Rough figures, taken from calculations and perturbed at random.

Note that the approximate HSE06 pair binding energy for p-type limit, E_F = E_v (energy released on pairing) for a phosphorus–germanium defect pair (P_C–Ge_C) in cubic diamond (C) is about -1.9 eV.
Method: approximate HSE06; property: metastable (-2/-3) triple acceptor level below the conduction band; structure: a fluorine–strontium defect pair (F_i–Sr_Zr) in m-O2Zr (remark: Sr_Zr–F_i can rearrange into a lower defect); value: 3.95 eV.
Within the approximate HSE06 approximation, the 2D migration barrier in the (1 0 0) plane for vacancy-mediated silicon diffusion on the gallium sublattice in β-Ga2O3 (charge state -2) (remark: r2SCAN's barrier changed by +0.40 eV from the smaller supercell to the larger, so it may not be converged in the cell's size) takes the value about 3.4 eV.
The entry for a vacancy–arsenic defect pair (V_Ge–As_Ge) in rutile GeO2 (P4_2/mnm) (remark: As_Ge–v_Ge(+1) can rearrange into a lower defect; the host may rearrange around As_Ge–v_Ge(+1); As_Ge–v_Ge can rearrange into a lower defect; v_Ge(0) can rearrange into a lower defect; the host may rearrange around v_Ge(0); v_Ge can rearrange into a lower defect) records the approximate HSE06 pair binding energy for p-type limit, E_F = E_v (energy released on pairing) as 0.3 eV.
Within approximate HSE06, the metastable (+2/+1) double donor level below the conduction band for a hydrogen–vacancy defect pair (H_i–V_O) in theta-Al2O3 (remark: the atom fills the vacancy) comes to about 5.96 eV.
According to approximate r2SCAN, the energy of the highest saddle point for an impurity jump for vacancy-mediated aluminum diffusion on the zirconium sublattice in tetragonal O2Zr (charge state -5) (remark: The guest and the vacancy have formal charges of one sign, so they may repel, and be kept together only by the definition; With this defect the whole of the smaller supercell can distort from the tetragonal structure, and fall in r2SCAN by 0.8 eV; The lowest form's or the saddle's largest moves, in the smaller cell and then in HSE06, add up to over 0.8 Å, so HSE06's value is less sure) equals about 2.0 eV.
The value we adopt for the approximate r2SCAN+rVV10 with HSE06 band edges electron barrier from Sm2O2S into SrN2O6 of the cubic SrN2O6 (100)/trigonal Sm2O2S (01-11) interface (remark: 4f levels left out) is about -1.4 eV.
Method: approximate r2SCAN with HSE06 band edges; property: Φ_Bp; structure: GaN (0001) contacted by PdAs2 (remark: this method failed its lab check); value: 3.15 eV.
The work of separation (WoS) that approximate r2SCAN+rVV10 assigns to tetragonal Cu2ZnGeS4 (001) with a tetragonal AgTcO4 (001) overlayer is 1.0 J/m2.
At the approximate HSE06 + spin-orbit coupling level, the electron barrier from In0.0625Al0.9375As0.6875P0.3125 into AlAs0.8125P0.1875 for the interface of In0.0625Al0.9375As0.6875P0.3125 with AlAsP (P fraction 0.1875), pseudomorphic on GaAs(001) is 0.2 eV.
